Surrogate-model predictions for real and hypothetical materials (not calculations).

Calculations on PtBeAu$_{6}$ [P4/mmm] with ML-DFT-r2SCAN yield an estimated band gap of 0.0 eV.
With ML-DFT-r2SCAN, we obtain for CoRhSi [Pnma] an estimated band gap of 0.0 eV.
Calculations on Zr12Zn3Fe9Ge8Pt4 [P-6m2] with ML-DFT-r2SCAN yield an estimated band gap of 0.0 eV.
With ML-DFT-r2SCAN, we obtain for Y2MgIn5 [P4/mmm] an estimated band gap of 0.0 eV.
With ML-DFT-r2SCAN, we obtain for Sr$_{2}$Si [Pnma] an estimated band gap of 0.6 eV.
Calculations on NiTe$_{2}$O$_{6}$ [P4$_{2}$/mnm] with ML-DFT-r2SCAN yield an estimated band gap of 0.0 eV.
With ML-r2SCAN+rVV10, we obtain for K$_{2}$Li$_{2}$TiS$_{4}$ [P4$_{2}$/mcm] an estimated band gap of 2.6 eV.
With ML-DFT-r2SCAN, we obtain for Y5Rh [Pnma] an estimated band gap of 0.0 eV.
Calculations on BaNaZn$_{2}$Ga$_{3}$SiO$_{10}$ [P$\bar{1}$] with ML-r2SCANh yield an estimated band gap of 4.4 eV.
Calculations on Sr$_{5}$Ni$_{2}$As [Cmc2$_{1}$] with ML-DFT-r2SCAN yield an estimated band gap of 0.0 eV.
Calculations on Nb$_{4}$AlSiC$_{2}$ [P$\bar{6}$m2] with ML-DFT-r2SCAN yield an estimated band gap of 0.0 eV.
Calculations on GeRuS [P2$_{1}$/c] with ML-DFT-r2SCAN yield an estimated band gap of 0.4 eV.